Ag₂VO₂(PO₄) (SVPO) (space group C2/m), (112) surface plane, from the bulk band edges / ML-r²SCAN / ionization potential: 6.93 eV
Ge₃O₈Te (space group P2/c) / ML-HSE06 / low-frequency dielectric constant: 16.2
Ga₂Ge₇ (space group Cmc2₁) / ML-PBEsol / electrical resistivity at 300 K: 34.5 μΩ cm
As₂InO₇Tl (space group P-1) / ML-r²SCAN / ΔH_f: -1.47 eV atom⁻¹
RuSb/AlN(0001) interface / ML-r²SCAN / interface energy: 2.25 J/m^2
Cs6WAs4 (space group P-43m), neutral Cs vacancy, Cs-rich / ML-r²SCAN / E_f: 1.31 eV
HfMn₂Se₄ (space group P4₁22), neutral Hf monovacancy (VHf), Hf-rich chemical potentials / ML-r²SCAN+rVV10 / E_f: 6.34 eV
V₃Pd/H-terminated diamond(110) interface / ML-r²SCAN / interface energy: 1.45 J/m^2
amorphous lanthanum phosphorus oxide (La₀.₇₇P₀.₂₃O₁.₇₃) / ML-r²SCAN+rVV10 (remark: a learned potential made the glass) / formation energy: -3.51 eV atom⁻¹
Tl₂WO₄ (thallous tungstate) (space group P-1), (001) surface plane / ML-r²SCAN+rVV10 / ionization potential: 5.89 eV
Mg₄O₉Ta₂ (space group P-3c1), (0001) surface plane / ML-r²SCAN / ionization potential: 5.67 eV
Ag₂GeMgO₄ (space group I-4), N replacing O (NO) / ML-DD-RSH-CAM (remark: further charges may be stable) / (-1/0) defect level above the top of the valence band: 2.64 eV
Au₂NPtSr₈ (space group P2/m), (101) surface plane / ML-r²SCAN / vacuum work function: 2.66 eV
Ir(110) [Fm-3m]/CdS(110) [F-43m] interface / ML-r²SCAN+rVV10 with HSE06 band edges (remark: this method failed a lab check) / φ_Bn: 0.08 eV
ZnAs₂ (zinc diarsenide) (space group P4₃2₁2), As monovacancy (VAs) / ML-r²SCAN with HSE06 band edges (remark: further charges may be stable) / (-1/0) defect level above the top of the valence band: 0.90 eV
As₄S₃Sc₈ (space group R-3m), (12-32) surface plane / ML-RPBE / adsorption energy of CO calculated with the RPBE functional: -1.89 eV